Surrogate-model predictions

We ran ML-predicted r2SCAN+rVV10 on P42/mnm RuO2(110) on C2/c Ta2O5(111) (remark: this method failed a lab check: work of separation) and found that its work of separation is 0.92 J/m².
When NbGa<sub>3</sub>(101) [I4/mmm] with a ZrN(100) [Fm-3m] overlayer is calculated with ML-predicted r2SCAN+rVV10, the work of separation is 2.04 J/m².
We ran ML-predicted r2SCAN+rVV10 on KErS<sub>2</sub>(0001) [R-3m] with a MgO<sub>2</sub>H<sub>2</sub>(0001) [P-3m1] overlayer and found that its work of separation is 0.3 J/m².
When NaMgAs(101) [P4/nmm] with an AgGaSe<sub>2</sub>(110) [I-42d] overlayer is calculated with ML-predicted r2SCAN+rVV10, the work of separation is 0.56 J/m².
We ran ML-predicted r2SCAN+rVV10 on AlP(110) [F-43m] with a TiH<sub>2</sub>(112) [I4/mmm] overlayer (remark: this method failed a lab check: work of separation) and found that its work of separation is 1.31 J/m².
We ran ML-predicted r2SCAN+rVV10 on PdCu<sub>3</sub>(110) [Pm-3m] with a PtSn<sub>2</sub>(110) [Fm-3m] overlayer and found that its work of separation is 2.46 J/m².
We ran ML-predicted r2SCAN+rVV10 on Pm-3m NdB6(111) on Fm-3m Ac(110) and found that its work of separation is 1.61 J/m².
When BeO(11-20) [P6<sub>3</sub>mc] with a NbRu(110) [P4/mmm] overlayer is calculated with ML-predicted r2SCAN+rVV10 (remark: this method failed a lab check: work of separation), the work of separation is 1.4 J/m².
We ran ML-predicted r2SCAN+rVV10 on LiBr(100) [Fm-3m] with a Ru(10-10) [P6<sub>3</sub>/mmc] overlayer (remark: this method failed a lab check: work of separation) and found that its work of separation is 0.77 J/m².
When InS(010) [Pnnm] with a Te(10-10) [P3<sub>1</sub>21] overlayer is calculated with ML-predicted r2SCAN+rVV10, the work of separation is 0.25 J/m².
When GaGeTe(0001) [R-3m] with a V<sub>3</sub>B<sub>4</sub>(001) [Immm] overlayer is calculated with ML-predicted r2SCAN+rVV10 (remark: this method failed a lab check: work of separation), the work of separation is 1.55 J/m².
We ran ML-predicted r2SCAN+rVV10 on RuP<sub>2</sub>(101) [Pnnm] with a Nb<sub>2</sub>GaC(0001) [P6<sub>3</sub>/mmc] overlayer (remark: this method failed a lab check: work of separation) and found that its work of separation is 4.61 J/m².
When Sc<sub>2</sub>O<sub>2</sub>S(0001) [P6<sub>3</sub>/mmc] with an Au(111) [Fm-3m] overlayer is calculated with ML-predicted r2SCAN+rVV10 (remark: this method failed a lab check: work of separation), the work of separation is 0.65 J/m².
We ran ML-predicted r2SCAN+rVV10 on Pm-3m Ni3Si(111) on Cmcm TaB(001) and found that its work of separation is 4.55 J/m².
When TiSi(001) [Pnma] with a SrMg(110) [Pm-3m] overlayer is calculated with ML-predicted r2SCAN+rVV10, the work of separation is 1.78 J/m².
When In<sub>2</sub>S<sub>3</sub>(001) [I4<sub>1</sub>/amd] with an Ir<sub>2</sub>Si(100) [Pnma] overlayer is calculated with ML-predicted r2SCAN+rVV10 (remark: this method failed a lab check: work of separation), the work of separation is 1.9 J/m².